## TiRu3 (space group Pm-3m)
ML-DFT-r2SCAN results
E_form: -0.24 eV/atom